Machine-learning estimates, not calculations

hexagonal GaN, Mn_Ga-Ti_Ga by surrogate HSE06 hybrid DFT -> complex binding energy (positive means attraction) for (Mn_Ga–Ti_Ga)⁺² formed from Mn_Ga⁺¹ + Ti_Ga⁺¹ -0.28 eV
monoclinic HfO2 (P2_1/c), In_Hf-N_i by ML-estimated HSE06 hybrid DFT -> complex binding energy (positive means attraction) for (In_Hf–N_i)⁰ formed from In_Hf⁻¹ + N_i⁺¹ 0.59 eV
cubic BN (F-43m), Sb_B-F_i by ML-HSE06 hybrid DFT -> complex binding energy (positive means attraction) for (Sb_B–F_i)⁰ formed from Sb_B⁺¹ + F_i⁻¹ 1.76 eV
3C-SiC, Al_Si-Se_C by surrogate HSE06 hybrid DFT -> complex binding energy (positive means attraction) for neutral defects 3.31 eV